Estimates for ideal, clean interfaces

- I4/mcm TiSb2(101) on I-4 Ni3P(100): estimated r2SCAN+rVV10 work of separation 2.46 J/m²